Surrogate-model predictions

h-BN, N vacancy next to the Fe-on-B substitution | ML-predicted HSE06 (remark: shallow levels aren't counted) | transition level above valence band (0/-1) 3.8 eV
wurtzite BeO, 1NN complex of Hf occupying one Be site with Ge occupying one Be site | surrogate HSE06 (remark: shallow levels aren't counted) | (-2/-3) level measured from the valence band maximum 9.27 eV